Values estimated by a neural network (not first-principles results)

ML-r2SCAN meta-GGA predicts that Ba2VN3 (C2/c, monoclinic) has a distance to the next valence band of 0.01 eV.
ML-r2SCAN+rVV10 predicts that diarsenic trisulfide (As2S3) (C2/m, monoclinic) has a distance to the next valence band of 0.16 eV.